{"formula": "GaAl6Ca3Ge2", "sg": "P6_3mc, No. 186", "xc": "ML-DFT (r2SCAN)", "absorptive part ε2 of the complex permittivity for 633 nm light": 28}
{"formula": "Bi5CrSe6S2Cl2", "sg": "C2/m, No. 12", "xc": "ML-r2SCAN+rVV10", "energy separation to the next conduction band [eV]": 0.3}
{"formula": "PtIn5Sc2Mg2", "sg": "P4/mmm, No. 123", "xc": "ML-DFT (r2SCAN)", "interband contribution to ε2 at 1 eV": 41}
{"formula": "CoFe2Ga3Hf9Y3", "sg": "P-62m, No. 189", "xc": "ML-DFT (r2SCAN)", "interband contribution to ε2 at 1.5 eV": 24}
{"formula": "FeY5Te", "sg": "P4/mmm", "xc": "ML-DFT (r2SCAN)", "negative ratio of transverse to axial strain": 0.27}
{"formula": "Pd13Ni3S2", "sg": "P321, No. 150", "xc": "ML-DFT (r2SCAN)", "energy of the lowest non-ferromagnetic order relative to the ferromagnetic state [meV per magnetic atom]": 1}
{"formula": "Sr2In3Al4Si", "sg": "P-4m2", "xc": "ML-DFT (r2SCAN)", "DOS at EF [per eV per atom]": 0.22}
{"formula": "LaRhIn5", "sg": "P4/mmm", "xc": "ML-DFT (r2SCAN)", "density of states at the Fermi level with spin-orbit coupling [per eV per atom]": 0.32}
{"formula": "Pd6Th6P17", "sg": "I-43m, No. 217", "xc": "ML-DFT (r2SCAN)", "elastic modulus c11 [GPa]": 205}
{"formula": "Li2CdGeSe4", "sg": "C2", "xc": "ML-DFT (r2SCAN)", "density of states effective mass of holes [m0]": 1.3}
{"formula": "Al3Zn2Mg", "sg": "Immm, No. 71", "xc": "ML-DFT (r2SCAN)", "real dielectric function ε1(633 nm)": -18}
{"formula": "PaScGe2O8", "sg": "I-4m2, No. 119", "xc": "ML-r2SCAN shifted to the HSE06 gap", "589 nm birefringence": 0.08}
{"formula": "SbFeRuGe", "sg": "P-42m", "xc": "ML-DFT (r2SCAN)", "universal anisotropy factor AU": 0.8}
{"formula": "CaTeO4", "sg": "I-4m2, No. 119", "xc": "ML-DFT (r2SCAN)", "Fröhlich α (electrons)": 2.2}
{"formula": "Zn8Co", "sg": "I4/mmm, No. 139", "xc": "ML-DFT (r2SCAN)", "small-sphere absorption in water over the 400–700 nm range [μm²/μm³]": 10}
{"formula": "YAs3O9", "sg": "Cc, No. 9", "xc": "ML-vdW-DF3-opt2", "estimated minimum direct energy gap [eV]": 3.6}
{"formula": "film of antimony(0001) on yttrium fluoride (010)", "xc": "ML-r2SCAN+rVV10", "interfacial spacing d [angstrom]": 3.0}
{"formula": "Ga2Se2S", "sg": "I4_1md, No. 109", "xc": "ML-r2SCAN+rVV10 and r2SCAN", "position of the strongest infrared absorption band [cm-1]": 292}
{"formula": "Co2Y2BaGe2", "sg": "I-42m, No. 121", "xc": "ML-DFT (r2SCAN)", "mean interband ε″ (800–2500 nm)": 25}
{"formula": "C28H12F4N4O2Te2", "sg": "P-1, No. 2", "xc": "ML-r2SCAN+rVV10 shifted to the HSE06 gap", "static electronic birefringence": 1.1}
{"formula": "CaMgBa2Se4", "sg": "P-3m1, No. 164", "xc": "ML-r2SCAN+rVV10 and r2SCAN", "dimensionless Fröhlich hole–phonon coupling constant": 2.2}
{"formula": "CaMnIrBi2", "sg": "P3221", "xc": "ML-DFT (r2SCAN)", "formation energy E_f calculated with spin–orbit coupling (SOC) [eV per atom]": -0.3}
{"formula": "ZrMnRh4Zn2", "sg": "P4/mmm", "xc": "ML-DFT (r2SCAN)", "interband contribution to ε2 at 1.5 eV": 27}
{"formula": "GaAuSr2", "sg": "R3m, No. 160", "xc": "ML-r2SCAN+rVV10", "interband contribution to ε2 at 2 eV": 6.4}